{"compound": "c-BN(100) on Si(110)", "method": "ML-r²SCAN+rVV10", "shortest distance across [Å]": 1.70}
{"compound": "SrRuO3(010) on Ge(110), fit 2", "method": "ML-r²SCAN+rVV10", "shortest distance across [Å]": 1.86}
{"compound": "CaZnF4(112) on YCuS2(100), fit 2", "method": "ML-r²SCAN+rVV10", "shortest distance across [Å]": 2.16}
{"compound": "LaS(100) on orthorhombic WO3(100), fit 2", "method": "ML-r²SCAN+rVV10", "shortest distance across [Å]": 2.31}
{"compound": "R-3m RbLuS2(0001) on Pn-3m Cu2O(111)", "method": "ML-r²SCAN+rVV10", "shortest distance across [Å]": 3.02}
{"compound": "GaAs(110) on Y2SiO5(20-1)", "method": "ML-r²SCAN+rVV10", "shortest distance across [Å]": 1.92}
{"compound": "monoclinic MoO2(010) on cubic CdS(110)", "method": "ML-r²SCAN+rVV10", "shortest distance across [Å]": 2.21}
{"compound": "KF(100) on ScAl3N4(010) [wurtzite (11-20)]", "method": "ML-r²SCAN+rVV10", "shortest distance across [Å]": 1.86}